Properties predicted by machine learning for possibly hypothetical materials

* InAs0.125P0.875/In0.8125Ga0.1875As0.5P0.5 on InP(001): ML-HSE06+SOC (remark: this method failed a lab check) CBO (In0.8125Ga0.1875As0.5P0.5 − InAs0.125P0.875) -0.14 eV
* Al0.8125Ga0.1875P/GaAs0.0625P0.875Sb0.0625 on GaP(001): ML-HSE06+SOC (remark: this method failed a lab check) CBO (GaAs0.0625P0.875Sb0.0625 − Al0.8125Ga0.1875P) 0.44 eV